HfAl15VCo16 in No. 216 was studied in ML-r2SCAN meta-GGA, where its predicted band gap equals 0.00 eV.
Co2SeS3 in P21 was studied in ML-r2SCAN meta-GGA, where its predicted band gap equals 0.00 eV.
Within ML-r2SCAN meta-GGA, pyrochlore iridate Y2Ir2O7 is found to have a predicted band gap of 0.00 eV.
Within ML-r²SCAN+rVV10, Mn3O2(GeO3)2 in No. 5 is found to have a predicted band gap of 0.67 eV.
LiScHf2S6 in P-31m was studied in ML-r2SCAN meta-GGA, where its predicted band gap equals 1.65 eV.
Bi2N in No. 122 was studied in ML-r2SCAN meta-GGA, where its predicted band gap equals 0.00 eV.
Hg7Tl5 in No. 12 was studied in ML-r²SCAN+rVV10, where its predicted band gap equals 0.00 eV.
Within ML-r²SCAN+rVV10, Ag2I3H in No. 12 is found to have a predicted band gap of 1.92 eV.
Within ML-r²SCAN+rVV10, C22H18O8 in P21212 is found to have a predicted band gap of 2.80 eV.
NiBi2SeS3 in No. 40 was studied in ML-r²SCAN+rVV10, where its predicted band gap equals 0.62 eV.
Within ML-r2SCAN meta-GGA, WCr4Ru in No. 216 is found to have a predicted band gap of 0.00 eV.
Sr2Hf2Sc2NiSn3 in I4mm was studied in ML-r2SCAN meta-GGA, where its predicted band gap equals 0.00 eV.
Cs2InP2O6ClF2 in No. 164 was studied in ML-r2SCAN meta-GGA, where its predicted band gap equals 4.73 eV.
PtCu2Zn in No. 119 was studied in ML-r2SCAN meta-GGA, where its predicted band gap equals 0.00 eV.
Bi6MgO7(AsO4)2 in No. 5 was studied in ML-r2SCAN meta-GGA, where its predicted band gap equals 3.19 eV.
LiIn3GaP3TeS in No. 3 was studied in ML-r²SCAN+rVV10, where its predicted band gap equals 1.21 eV.
Within ML-r2SCAN meta-GGA, Ca3CoRuO6 in No. 167 is found to have a predicted band gap of 0.24 eV.
Within ML-r2SCAN meta-GGA, Sc6Pt5Al in No. 10 is found to have a predicted band gap of 0.00 eV.
Rb5CoO6 in No. 12 was studied in ML-r2SCAN meta-GGA, where its predicted band gap equals 0.26 eV.
CuZnPb2Se5 in No. 36 was studied in ML-r²SCAN+rVV10, where its predicted band gap equals 0.00 eV.
Zr2Co3Rh4 in Fmmm was studied in ML-r2SCAN meta-GGA, where its predicted band gap equals 0.00 eV.
Within ML-r2SCAN meta-GGA, Zr5Ge3O16 in No. 81 is found to have a predicted band gap of 4.54 eV.
PtAlNbO6 in P-1 was studied in ML-r2SCAN meta-GGA, where its predicted band gap equals 1.48 eV.
CuNi3 in No. 194 was studied in ML-r2SCAN meta-GGA, where its predicted band gap equals 0.00 eV.
AlInNi in No. 11 was studied in ML-r2SCAN meta-GGA, where its predicted band gap equals 0.00 eV.
InZnAl2 in R-3m was studied in ML-r2SCAN meta-GGA, where its predicted band gap equals 0.00 eV.
Within ML-r2SCAN meta-GGA, Sr16Al15In4Ag2Au in P-6m2 is found to have a predicted band gap of 0.00 eV.
Within ML-r²SCAN+rVV10, Zn5Co10Sb4As6 in No. 13 is found to have a predicted band gap of 0.00 eV.
Within ML-r2SCAN meta-GGA, Ta2NiGa in No. 2 is found to have a predicted band gap of 0.00 eV.
NaHf2TaMnAl10Si2 in No. 1 was studied in ML-r2SCAN meta-GGA, where its predicted band gap equals 0.00 eV.
CaIrInGa in No. 36 was studied in ML-r2SCAN meta-GGA, where its predicted band gap equals 0.00 eV.
Within ML-r2SCAN meta-GGA, Ba6Cu11F34 in No. 2 is found to have a predicted band gap of 1.19 eV.